Surrogate-model predictions (not first-principles results).

[ML-r2SCAN+rVV10 with HSE06 band edges] Sc₂Si₂O₇(110) (thortveitite structure) with a La(111) overlayer: electron barrier = 1.2 eV
[ML-r2SCAN meta-GGA] Hf2Pd on GaAs(110): interface energy = 0.3 J/m²
[ML-r2SCAN meta-GGA] monoclinic NaTi₂Se₄ (sodium titanium selenide) (space group C2/m): bulk modulus = 37 GPa
[ML-r2SCAN+rVV10] tetragonal Pa₃Bi₃Te₂S (space group I4₁/amd): plasma frequency = 2.1 eV
[ML-r2SCAN+rVV10] Rh(111) contact to ML WS₂: unrelaxed work of separation = 1.4 J/m²
[ML-r2SCAN meta-GGA] Os₃Pt/a-HfO₂, with 2 interfacial O atoms per nm² (remark: a learned potential made the glass): unrelaxed work of separation = 2.1 J/m²
[ML-r2SCAN meta-GGA] Ca3MoO6 (space group P1): mean electron mass = 4 m_e
[ML-r2SCAN+rVV10] SrCu2P2Se6 (space group P-1): hole mass = 1.5 m_e
[ML-r2SCAN meta-GGA] Na2Li6Sc6Ti2SiS19 (space group P-1): hole mass = 1.1 m_e
[ML-r2SCAN meta-GGA] MoAl5 on GaP(110): interface energy = 1.1 J/m²
[ML-r2SCAN meta-GGA] Cu2ZnGeS4 (space group Pc), temperature: 300: mean lattice thermal conductivity with one isotope of each element at 300 K by the Boltzmann equation in r2SCAN = 8 W/(m K)
[ML-r2SCAN meta-GGA] tetragonal Rb₂TeCl₄ (space group P4/mmm): bulk modulus = 13 GPa
[ML-r2SCAN meta-GGA] trigonal LuNaTe₂ (lutetium sodium telluride) (space group P3m1): mean lattice thermal conductivity with one isotope of each element at 300 K by the Boltzmann equation in r2SCAN = 1.8 W/(m K)
[an ML model of the study of adsorption in HSE06 (starting from r2SCAN's structures)] hexagonal AlBO₃ (space group P6₃/mmc), (112̄0) facet: adsorption energy of F by HSE06 = 1.3 eV
[ML-r2SCAN+rVV10 with HSE06 band edges] Rh(110) contact to ML BiOBr (remark: this method failed a lab check): electron barrier = -0.4 eV
[an ML model of a dielectric-dependent hybrid + SOC] CaSnO3/Ba0.5Ca0.5Sn0.75Ge0.25O3 on BaSnO3(001) (remark: this method failed a lab check): electron barrier from the first layer into the second = -0.9 eV